At the ML-DFT-r2SCAN level, TiHf2Se6 in P-3m1, No. 164 shows a resistivity ρ at 300 K of 87 micro-ohm cm. According to ML-DFT-PBEsol, Al8Fe3Ir4Pt in Pm-3m has a resistivity ρ at 300 K of 11.8 micro-ohm cm. At the ML-DFT-r2SCAN level, Ga2CuLa in Cmcm, No. 63 shows a resistivity ρ at 300 K of 42.1 micro-ohm cm. According to ML-DFT-PBEsol, Mo5W4Zr in P4/mmm, No. 123 has a resistivity ρ at 300 K of 9.5 micro-ohm cm. According to ML-DFT-PBEsol, CoFeB4 in Cmmm, No. 65 has a resistivity ρ at 300 K of 21.6 micro-ohm cm. According to ML-DFT-PBEsol, NbBe2 in Fd-3m has a resistivity ρ at 300 K of 26.0 micro-ohm cm. At the ML-DFT-r2SCAN level, Ru2Nb3Ta in Cmmm, No. 65 shows a resistivity ρ at 300 K of 20.8 micro-ohm cm. According to ML-DFT-r2SCAN, OsHfC2 in R-3m, No. 166 has a resistivity ρ at 300 K of 33.8 micro-ohm cm. According to ML-DFT-PBEsol, Zn2Ni4O in Cc, No. 9 has a resistivity ρ at 300 K of 41.3 micro-ohm cm. At the ML-DFT-r2SCAN level, NbTaS4 in Fddd, No. 70 shows a resistivity ρ at 300 K of 133 micro-ohm cm. At the ML-DFT-r2SCAN level, Ag2Ca4O in I4/mmm, No. 139 shows a resistivity ρ at 300 K of 25.8 micro-ohm cm. At the ML-DFT-PBEsol level, NiIr7 in Fm-3m shows a resistivity ρ at 300 K of 8.2 micro-ohm cm. At the ML-DFT-r2SCAN level, Sb3Se4 in Ia-3, No. 206 shows a resistivity ρ at 300 K of 154 micro-ohm cm. According to ML-DFT-r2SCAN, VNbC in P3m1, No. 156 has a resistivity ρ at 300 K of 27.0 micro-ohm cm. According to ML-PBEsol + SOC, Pb7C2 in Pmma, No. 51 has a resistivity ρ at 300 K of 53 micro-ohm cm. According to ML-DFT-r2SCAN, ZrAl4Si2N3 in R3m has a resistivity ρ at 300 K of 23.1 micro-ohm cm. According to ML-PBEsol + SOC, Ga3Au2 in P-3m1, No. 164 has a resistivity ρ at 300 K of 20.9 micro-ohm cm. At the ML-DFT-PBEsol level, Hf9Ti12Sb2N19 in Pmm2 shows a resistivity ρ at 300 K of 35.7 micro-ohm cm. At the ML-DFT-r2SCAN level, HfInAs in P4/nmm shows a resistivity ρ at 300 K of 34.9 micro-ohm cm. According to ML-DFT-PBEsol, NaK8Cs in P-31c, No. 163 has a resistivity ρ at 300 K of 10.1 micro-ohm cm. According to ML-DFT-r2SCAN, Sr3Ta2Si2 in P-3m1 has a resistivity ρ at 300 K of 38.6 micro-ohm cm. According to ML-PBEsol + SOC, In7CuCo2 in I4/mmm, No. 139 has a resistivity ρ at 300 K of 19.4 micro-ohm cm. According to ML-DFT-r2SCAN, Cu3Pd2La in P6/mmm, No. 191 has a resistivity ρ at 300 K of 13.9 micro-ohm cm. At the ML-DFT-r2SCAN level, AlGa2Mg6 in C2/m, No. 12 shows a resistivity ρ at 300 K of 9.6 micro-ohm cm. According to ML-DFT-r2SCAN, Tc3Ge in P6_3/mmc, No. 194 has a resistivity ρ at 300 K of 50 micro-ohm cm. At the ML-PBEsol + SOC level, NiZr2 in I4/mmm, No. 139 shows a resistivity ρ at 300 K of 33.3 micro-ohm cm. According to ML-DFT-PBEsol, Ga3Ti4Fe in R-3m, No. 166 has a resistivity ρ at 300 K of 100 micro-ohm cm. According to ML-DFT-r2SCAN, Ca2YIn2Cu5 in I4/mmm has a resistivity ρ at 300 K of 22.9 micro-ohm cm. According to ML-DFT-PBEsol, Zn2Mn2TiN4 in P-43m, No. 215 has a resistivity ρ at 300 K of 53 micro-ohm cm. According to ML-DFT-r2SCAN, Sc5Sn3 in I4mm has a resistivity ρ at 300 K of 77 micro-ohm cm. According to ML-DFT-PBEsol, Mn4Nb5As4 in I4/m, No. 87 has a resistivity ρ at 300 K of 127 micro-ohm cm. At the ML-DFT-r2SCAN level, ZrGeO in P4/nmm, No. 129 shows a resistivity ρ at 300 K of 24.6 micro-ohm cm.